Machine-learning estimates, not calculations

{"formula": "hexagonal NbN(10-10) on rhombohedral MoS2(0001)", "xc": "ML-estimated r2SCAN+rVV10", "remark": "this method failed a lab check: work of separation", "separation work [J/m²]": 0.48}
{"formula": "tetragonal WSi2(101) on trigonal SiTe2(0001)", "xc": "ML-estimated r2SCAN+rVV10", "separation work [J/m²]": 1.16}
{"formula": "cubic Mg2Ge(111) on tetragonal SrZnF4(001)", "xc": "ML-estimated r2SCAN+rVV10", "separation work [J/m²]": 1.07}
{"formula": "tetragonal BiOF(001) on monoclinic SrSiO3(11-1)", "xc": "ML-estimated r2SCAN+rVV10", "separation work [J/m²]": 0.48}
{"formula": "TiSi2(111) (Fddd) on orthorhombic Ag3Sn(100)", "xc": "ML-estimated r2SCAN+rVV10", "separation work [J/m²]": 1.48}
{"formula": "hexagonal RhTe(10-10) on cubic GaP(100)", "xc": "ML-estimated r2SCAN+rVV10", "remark": "this method failed a lab check: work of separation", "separation work [J/m²]": 1.72}
{"formula": "CuPd(110) on SrMoO4(112) (scheelite structure)", "xc": "ML-estimated r2SCAN+rVV10", "remark": "this method failed a lab check: a work of adhesion's change between two substrates", "ideal work of separation (W_sep) [J/m²]": 0.8}
{"formula": "P63/mmc V2AlC(0001) on I4/mcm Mo5Si3(100)", "xc": "ML-estimated r2SCAN+rVV10", "separation work [J/m²]": 5.06}